Estimates, from a fitted model

Columns: ML-estimated band gap [electron volts]; ML-estimated dielectric constant ε_∞; ML-estimated incompressibility [GPa]; ML-estimated melting temperature [kelvin]
Fe0.49Y0.51TaO4 = 2.40 4.80 170 1900
Al0.306Bi0.034Ga1.52In0.14O3 = 4.79 3.53 180 1800
AgNb2Se12Tl3 = 1.00 9.0 27 900
InMgRhS4 [Pnma, orthorhombic] = 1.71 7.1 80 1500
As2O11Te3 = 4.00 3.97 41 950
DyFe0.96Y0.04O3 = 2.11 5.3 190 2000
Al0.9In0.1P = 2.46 7.5 90 2000
GeMg4S6 = 3.44 4.77 53 1500